ML estimates

ML-r2SCAN+rVV10 predicts that TlLiTe (#129) has a predicted minimum direct band gap of 1.53 eV. ML-HSE06 hybrid DFT predicts that melilite-type Be₂Nd₂GeO₇ (remark: 4f levels left out) has a predicted minimum direct band gap of 6.26 eV. ML-r2SCAN meta-GGA gives WCa₂TeO₈ (#30) a predicted minimum direct band gap of 3.39 eV. ML-HSE06 hybrid DFT gives W₂Gd₂O₉ (#14) a predicted minimum direct band gap of 4.68 eV.